Surrogate-model predictions for known or invented materials (not simulated directly):

We ran ML-DFT-r2SCAN on HfMg2N2O (P-4m2, #115) and found that its modulus of rigidity is 117 GPa. When In0.5625Ga0.4375As/In0.6875Al0.3125As on GaSb(001) is calculated with ML-HSE06 with spin–orbit coupling (remark: this method failed a lab check), the conduction band step from In0.5625Ga0.4375As to In0.6875Al0.3125As is 0.3 eV. We ran ML-r²SCAN+U on the (111) facet of CuMo2O7 (P2/c, #13) (from the bulk band edges) and found that its valence band maximum below the vacuum level is 8.0 eV. We ran ML-r²SCAN+rVV10 on Fm-3m K2SiF6(111) on P-43m Cu3TaS4(110) (remark: this method failed a lab check) and found that its ideal work of separation (W_sep) is 0.3 J/m^2. When TaMoN on ZnO(10-10) is calculated with ML-r²SCAN with HSE06 band edges (remark: this method failed a lab check), the electron barrier height is -0.1 eV. When Mg2Ni3Te (P4/mmm, #123) is calculated with ML-DFT-r2SCAN, the predicted energy gap is 0.0 eV. When the (110) facet of Na4O5U (I4/m, #87) is calculated with ML-DFT-r2SCAN, the surface formation energy is 0.6 J/m^2. We ran ML-DFT-HSE06 on C10H14CdN4O4 (P-1) and found that its electronic dielectric constant is 2.6.